Estimates, from a fitted model

ML-estimated volume per atom [Å^3]:
KSmCr2O8: 15.17
AgFeSO4F: 12.73
FeH5Se2NO7: 10.58
Ba4Be4Ta2CeN10: 14.60
Na2Si4O9: 10.73
AsH10C4S2Br3: 14.56
Nd1.6Rh0.4O3: 14.06
EuRh0.08O0.92: 17.67